a-Ga0.6Si0.4O1.46N0.16/monolayer WSe2 by ML-r2SCAN with hybrid band edges (remark: a learned potential made the glass; this method failed a lab check) -> electron barrier 0.2 eV